At the ML-r2SCAN level, orthorhombic Ba2Bi2O5 in Pnma shows an ionic dielectric constant ε_ion of 10.

At the ML-r2SCAN and r2SCAN+rVV10 level, tetragonal RbBPh4 in I-42m shows an ionic dielectric constant ε_ion of 0.32.